Machine-learning estimates, not calculations

ML-estimated r²SCAN+rVV10 gives cubic ZnFe2O4 (110)/cubic InP (110) a work of separation of 1.25 J/m². ML-estimated r²SCAN+rVV10 predicts that tetragonal Ir3Si (101)/tetragonal FePt (001) has a work of separation of 4.78 J/m². ML-estimated r²SCAN+rVV10 predicts that Li (110) on a TiAl-ended Ti3AlN (001) substrate (remark: this method has passed no lab check, and failed one on pairs that react) has a work of separation of 1.7 J/m². ML-estimated r²SCAN+rVV10 gives Fm-3m Co2MnGa(110) on Pnma YScO3(001) (remark: this method failed a lab check: work of separation) a work of separation of 2.09 J/m². ML-estimated r²SCAN+rVV10 gives monoclinic TiO (201)/tetragonal Rb2HgO2 (001) (remark: this method failed a lab check: work of separation) a work of separation of 1.26 J/m². ML-estimated r²SCAN+rVV10 gives CuZn (110) on a Pd2Si (11−21) substrate (remark: this method has passed no lab check, and failed one on pairs that react) a work of separation of 2.69 J/m². ML-estimated r²SCAN+rVV10 predicts that η′-Cu6Sn5 (100)/cubic ZrO2 (110) (remark: this method failed a lab check: work of separation) has a work of separation of 0.88 J/m². ML-estimated r²SCAN+rVV10 predicts that NaTl-type LiGa (100)/cubic TbHg (111) has a work of separation of 1.94 J/m².